Q: What does ML-DFT-r2SCAN give for SrGaO4B [Ccc2]?
A: The ε∞ is 2.8.

Task: estimate the ML-r²SCANh result for Sc2GeO5 [Cmc2_1].
Answer: ε∞ 3.5